Estimates for ideal, clean interfaces

a film of orthorhombic Y3Ge4 (001) on cubic VN (100) was studied in ML-predicted r²SCAN+rVV10, where its work of separation equals 1.5 J/m^2.
a film of tetragonal Pt2Si (101) on NaCl-type KI (110) was studied in ML-predicted r²SCAN+rVV10 (remark: this method failed a lab check: work of separation), where its work of separation equals 0.6 J/m^2.